1. Y$_4$N$_2$Te$_2$Se (space group C2/m): ML-r2SCAN direction-averaged phonon thermal conductivity of the isotopically pure crystal at 300 K from the Boltzmann transport equation with r2SCAN 4 W m-1 K-1
2. SbGaGeTe$_4$ (space group I$\bar{4}$): ML-r2SCAN+rVV10 direction-averaged phonon thermal conductivity of the isotopically pure crystal at 300 K from the Boltzmann transport equation with r2SCAN 1.5 W m-1 K-1